Calculated results with some random noise added

Q: What does approximate HSE06 give for the nearest-neighbour configuration of the B_Al substitutional defect and Zr on the Al sublattice in wurtzite AlN?
A: The 0/-1 level, VBM-referenced is 5.18 eV.